Approximate values: calculated results with some random noise added.

The E<sub>bind</sub> for Ag<sub>Zn</sub> (q = 0) + N<sub>O</sub> (q = +2) → (Ag<sub>Zn</sub>-N<sub>O</sub>) (q = +2) (positive if bound) for the nitrogen-silver pair (N<sub>O</sub>–Ag<sub>Zn</sub>) in ZnO (zinc monoxide), according to approximate PBE0, is 1.88 eV.
For the nitrogen-aluminum pair (N<sub>O</sub>–Al<sub>Zr</sub>) in monoclinic zirconium(IV) oxide, the approximate HSE06 hybrid DFT E<sub>bind</sub> for Al<sub>Zr</sub> (q = -1) + N<sub>O</sub> (q = +4) → (Al<sub>Zr</sub>-N<sub>O</sub>) (q = +3) (positive if bound) is about 2.91 eV.
For Ga in place of Al or In at the interface of In0.5Al0.5As on InP(001) (1.43×10¹⁴ per cm²), the segregation energy from bulk InP at the approximate r2SCAN meta-GGA level of theory is -0.1 eV.
Evaluating the hole barrier height for Y<sub>0.6</sub>Hf<sub>0.4</sub>O<sub>1.46</sub>N<sub>0.16</sub> in contact with 1L WS<sub>2</sub> (remark: a learned potential made the glass; this method failed its lab check) with approximate r2SCAN with hybrid band edges gives about 0.31 eV.
In the case of a bilayer with GeH on top of HfSe<sub>2</sub> (remark: unreliable, as it has next to no gap; this method failed a lab check: barrier for holes), the barrier height for holes going from HfSe<sub>2</sub> to GeH from approximate r2SCAN+rVV10 with HSE06 band edges is -0.4 eV.
Result for Li as an interstitial at the interface of GaP on Si(001) (1.69×10¹⁴ per cm²), approximate r2SCAN meta-GGA level, interstitial site energy at the interface, referenced to the main interface site: about -0.01 eV.
We consider P63/mmc Ru(10-11) on P6322 SrTa4O11(10-12) (remark: this method failed a lab check: a barrier's change between two metals on one substrate), for which the approximate r2SCAN+rVV10 with HSE06 band edges n-SBH is 1.6 eV.
Here the energy change on moving the impurity from the main interface site to a substitutional site in the germanium interior for the Ge/Si(111) heterojunction with Ga on an interfacial Ge or Si site (areal density 1.95 × 10¹⁴ cm⁻²) is given by approximate HSE06 hybrid DFT as -0.14 eV.
